Surrogate-model predictions

At the estimated r²SCAN+rVV10 level, TiN(100) (Fm-3m) on top of Tb(10-11) (P6_3/mmc) shows an ideal work of separation of 2.16 J/m^2. At the estimated r²SCAN+rVV10 level, P4/mmm TaRu(101) on I4/mmm VNi3(112) shows an ideal work of separation of 5.1 J/m^2. According to estimated r²SCAN+rVV10, SrRuO3(010) (Pnma) on top of SnF4(001) (I4/mmm) (remark: this method failed a lab check: work of separation) has an ideal work of separation of 1.25 J/m^2. According to estimated r²SCAN+rVV10, Nb(110) on CaCO3(10−14) (calcite structure) (remark: this method failed a lab check: a work of adhesion's change between two substrates) has an ideal work of separation of 0.95 J/m^2. At the estimated r²SCAN+rVV10 level, Cmcm TaB(111) on P42/mnm SnO2(101) (remark: this method failed a lab check: work of separation) shows an ideal work of separation of 3.01 J/m^2. At the estimated r²SCAN+rVV10 level, Fm-3m InTe(111) on Pm-3m NbIr3(110) shows an ideal work of separation of 2.85 J/m^2. According to estimated r²SCAN+rVV10, NiSb(10-11) (P6_3/mmc) on top of AcOBr(001) (P4/nmm) (remark: this method failed a lab check: work of separation) has an ideal work of separation of 0.41 J/m^2. According to estimated r²SCAN+rVV10, ZrRu(110) (Pm-3m) on top of InSb(110) (F-43m) (remark: this method failed a lab check: work of separation) has an ideal work of separation of 2.11 J/m^2. According to estimated r²SCAN+rVV10, ScAl3C3(0001) (P6_3/mmc) on top of Sm2O2S(0001) (P-3m1) has an ideal work of separation of 1.54 J/m^2. According to estimated r²SCAN+rVV10, YSi(001) (Cmcm) on top of SrSe(100) (Fm-3m) (remark: this method failed a lab check: work of separation) has an ideal work of separation of 0.69 J/m^2. According to estimated r²SCAN+rVV10, Cu2CdGeSe4(001) (I-42m) on top of CaNb2O4(100) (Pbcm) has an ideal work of separation of 0.96 J/m^2. At the estimated r²SCAN+rVV10 level, Pm-3m PrHg(100) on C2/m Pt3Si(110) shows an ideal work of separation of 3.58 J/m^2. According to estimated r²SCAN+rVV10, Ti3AlC2(0001) (P6_3/mmc) on top of CuGaTe2(103) (I-42d) (remark: this method failed a lab check: work of separation) has an ideal work of separation of 2.89 J/m^2. At the estimated r²SCAN+rVV10 level, Fm-3m DyH2(111) on Pm-3n V3Si(100) shows an ideal work of separation of 2.54 J/m^2. At the estimated r²SCAN+rVV10 level, Mg(10-10) (P6_3/mmc) on top of RuSb2(110) (Pnnm) (remark: this method failed a lab check: work of separation) shows an ideal work of separation of 1.53 J/m^2. At the estimated r²SCAN+rVV10 level, Nb2B3(010) (Cmcm) on top of MoP(10-10) (P-6m2) shows an ideal work of separation of 4.96 J/m^2.